# Neural-network predictions for real and hypothetical materials

Ca2P6O17 [P21, #4], at 300 K | ML-r2SCAN | isochoric heat capacity 1.89 MJ/(m³ K)
K3(SH)S [P21/c, #14], at 300 K | ML-r2SCAN+rVV10 | isochoric heat capacity 1.36 MJ/(m³ K)
InB3PHO8 [P31, #144], at 300 K | ML-r2SCAN | isochoric heat capacity 2.23 MJ/(m³ K)
Sr2Mg2AlF12 [P-1, #2], at 300 K | ML-r2SCAN | isochoric heat capacity 2.83 MJ/(m³ K)
AgTiO(AsO4) [C2/c, #15], at 300 K | ML-r2SCAN | isochoric heat capacity 2.56 MJ/(m³ K)
Lu2MnZnSnS8 [P-42m, #111], at 300 K | ML-r2SCAN | isochoric heat capacity 1.77 MJ/(m³ K)
Ir4O3(BO3)2 [P21/c, #14], at 300 K | ML-r2SCAN | isochoric heat capacity 2.66 MJ/(m³ K)
CdAs2O6 [P-31m], at 300 K | ML-r2SCAN | isochoric heat capacity 2.62 MJ/(m³ K)
CaGe2NbN7 [C2], at 300 K | ML-r2SCAN | isochoric heat capacity 2.26 MJ/(m³ K)
Sr2GeBr6 [Pbcm, #57], at 300 K | ML-r2SCAN+rVV10 | isochoric heat capacity 1.33 MJ/(m³ K)
Cs4La4Hf3SnP4O26 [P-1, #2], at 300 K | ML-r2SCAN | isochoric heat capacity 1.92 MJ/(m³ K)
RhAsP [C2/c, #15], at 300 K | ML-r2SCAN | isochoric heat capacity 2.22 MJ/(m³ K)
CoSb2Se4 [P42/m, #84], at 300 K | ML-r2SCAN+U | isochoric heat capacity 1.51 MJ/(m³ K)
ordered Mg0.5Zn0.5S [Pmma, #51], at 300 K | ML-r2SCAN | isochoric heat capacity 1.73 MJ/(m³ K)
lithium guanidinate (CH4LiN3) [P21/c, #14], at 300 K | ML-r2SCAN+rVV10 | isochoric heat capacity 2.28 MJ/(m³ K)
NaLuO2 [C2/c, #15], at 300 K | ML-r2SCAN | isochoric heat capacity 2.71 MJ/(m³ K)
BaAsCl4 [C2/m, #12], at 300 K | ML-r2SCAN+rVV10 | isochoric heat capacity 1.34 MJ/(m³ K)
CsTi2Cl7 [P2/c], at 300 K | ML-r2SCAN+U+rVV10 | isochoric heat capacity 1.48 MJ/(m³ K)
In7SiIrO8 [P-1], at 300 K | ML-r2SCAN | isochoric heat capacity 2.21 MJ/(m³ K)
CoRuAsO6 [P-31c, #163], at 300 K | ML-r2SCAN | isochoric heat capacity 2.89 MJ/(m³ K)
SnTiO3 [P21/m], at 300 K | ML-r2SCAN | isochoric heat capacity 2.24 MJ/(m³ K)
Zn2Te2O5Br2 [P-4, #81], at 300 K | ML-r2SCAN | isochoric heat capacity 1.75 MJ/(m³ K)
MgAlGa3O7 [P21/m, #11], at 300 K | ML-r2SCAN | isochoric heat capacity 2.83 MJ/(m³ K)
germanium disulphide (GeS2) [Fdd2, #43], at 300 K | ML-r2SCAN+rVV10 | isochoric heat capacity 1.44 MJ/(m³ K)